Rough figures, taken from calculations and perturbed at random

{"formula": "4H-SiC", "case": "F on C's site next to interstitial O", "xc": "approximate HSE06", "remark": "at or just beyond a band edge in HSE06", "energy of the 0/-1 transition above the valence band top [eV]": 2.84}
{"formula": "monoclinic HfO2", "case": "Si on the Hf site", "xc": "approximate HSE06", "transition level above valence band (0/-1) [eV]": 4.15}
{"formula": "Hf0.5Zr0.5O2 in hafnia's polar orthorhombic form, with Hf and Zr in alternate (001) planes", "case": "first-neighbour pair formed by the V_O defect and the O monovacancy", "xc": "approximate HSE06", "transition level for +4/+2 relative to the VBM [eV]": 3.86}